Within ML-r²SCAN, Sc₅Ta₃N₈ (No. 166) is found to have a formation energy of -1.9 eV per atom.